Approximate values from a learned model for real and hypothetical materials:

monolayer PbI₂ contacted by Ru(112̄0) by ML-r²SCAN+rVV10 => unrelaxed interfacial cleavage energy 1.8 J/m2
monolayer h-BN contacted by Hf(101̄0) by ML-r²SCAN+rVV10 => unrelaxed interfacial cleavage energy 1.3 J/m2
monolayer Sb2Te3 on Ru(10-11) by ML-r²SCAN+rVV10 => unrelaxed interfacial cleavage energy 3.0 J/m2
monolayer HfS₂ contacted by RhTe₂ by ML-r²SCAN+rVV10 => unrelaxed interfacial cleavage energy 0.3 J/m2
monolayer WSe₂ contacted by CoSi₂(111) by ML-r²SCAN+rVV10 => unrelaxed interfacial cleavage energy 0.4 J/m2
monolayer SnSe contacted by NiSi₂(111) by ML-r²SCAN+rVV10 => unrelaxed interfacial cleavage energy 1.0 J/m2
monolayer PtTe₂ contacted by NiSi₂(110) by ML-r²SCAN+rVV10 => unrelaxed interfacial cleavage energy 0.6 J/m2
monolayer ZrSe₂ contacted by TiN(110) by ML-r²SCAN+rVV10 => unrelaxed interfacial cleavage energy 1.5 J/m2
monolayer GaSe on TiC(100) by ML-r²SCAN+rVV10 => unrelaxed interfacial cleavage energy 0.4 J/m2
monolayer Bi₂Se₃ contacted by Al(100) by ML-r²SCAN+rVV10 => unrelaxed interfacial cleavage energy 0.6 J/m2
monolayer SnO contacted by Al(110) by ML-r²SCAN+rVV10 => unrelaxed interfacial cleavage energy 0.6 J/m2
monolayer GaSe on Os(0001) by ML-r²SCAN+rVV10 => unrelaxed interfacial cleavage energy 1.0 J/m2